Predictions of a model fitted to DFT for known or invented materials

| formula | symmetry | system | functional | remark | result |
|---|---|---|---|---|---|
| SrCaAg8Pt2 | F-43m | - | ML-r2SCAN meta-GGA | - | plasma frequency 4.46 eV |
| Nb3CoC2 | P4/mmm | Co–C antisite pair, charge: 0 | ML-r2SCAN meta-GGA | - | formation energy of a pair of neighbouring anti-site defects 2.57 eV |
| RbCeTiO4 | P4/nmm | - | ML-r²SCAN+U | - | predicted band-gap energy 0.55 eV |
| tetragonal CoSn2(101)/cubic GaSb(110) stack | - | - | ML-r²SCAN+rVV10 with HSE06 band edges | this method failed a lab check | ΦBn 0.49 eV |
| AlGaN2(000-1)–ScIn3 interface | - | - | ML-r²SCAN with HSE06 band edges | this method failed a lab check | ΦBn 1.46 eV |
| amorphous Ge29Sb33Te12Se26 | - | - | ML-r²SCAN+rVV10 | a learned potential made the glass | ΔEf 0.00 eV per atom |
| K2SrSnO4 | C2 | - | ML-r²SCAN+rVV10 | - | G-modulus 24.0 GPa |
| KLuCdTe3 | Cmcm | temperature: 300 K | ML-r²SCAN+rVV10 | - | κL (isotopically pure) 1.02 W m-1 K-1 |
| monolayer ZrS2 on Ir(110) | - | - | ML-r²SCAN+rVV10 | - | Wad (unrelaxed) 2.36 J/m2 |
| AgPt3Si7 | R-3c | (10-11) slab | ML-r2SCAN meta-GGA | - | vacuum work function 4.70 eV |
| largely disordered Y electrode on a-HfSiO4 | - | - | ML-r2SCAN meta-GGA | a learned potential made the glass; this method failed a lab check | gate electrode EWF 3.63 eV |
| amorphous Ge41Sb28Se18Sn13 | - | - | ML-r²SCAN+rVV10 | a learned potential made the glass | ΔEf 0.02 eV per atom |
| C49-type TiSi2(010) with a Bi(0001) overlayer | - | - | ML-r²SCAN+rVV10 | this method failed a lab check | work of separation (WoS) 0.84 J/m2 |
| Ga5MoSi2 | Cmcm | - | ML-r2SCAN meta-GGA | - | incompressibility 105 GPa |
| Cu | - | dilute W dopant | ML-r2SCAN meta-GGA | - | enthalpy of solution from the pure element 2.58 eV |
| Gd2MgZrS2O4 | P-42m | (221) slab, from the bulk band edges | ML-HSE06 hybrid DFT | - | ionization potential 5.87 eV |
| Cu2FeO4 | Fd-3m | - | ML-GGA-PBEsol | - | electrical resistivity at 300 K 63 μΩ·cm |
| Ca7InSnF17 | C2/m | - | ML-r²SCAN+rVV10 | - | CBM effective mass 1.73 mₑ |
| RaTh15Mg2O33 | P21/c | - | ML-r²SCANh | without LO-TO splitting | maximum zone-center phonon frequency (no LO-TO splitting) 677 cm^-1 |
| η′-Cu6Sn5(001)/hexagonal Zr(0001) interface | - | - | ML-r²SCAN+rVV10 | this method failed a lab check | work of interfacial separation 3.12 J/m2 |
| ZnBe2Se2S | Cmc21 | (310) slab, from the bulk band edges | ML-r²SCAN+rVV10 | - | ionization potential 6.26 eV |
| amorphous Si95Ca5 oxynitride with 73% N | - | - | ML-r²SCAN+rVV10 | a learned potential made the glass | mass density ρm 2.90 g/cm³ |
| amorphous CaO–SiO2 (61 mol% CaO, 39 mol% SiO2) | - | - | ML-r²SCAN+rVV10 | a learned potential made the glass | ΔEf -3.25 eV per atom |
| Al12O17 | Cmcm | (010) slab | ML-r²SCAN+rVV10 | - | ionization potential 5.42 eV |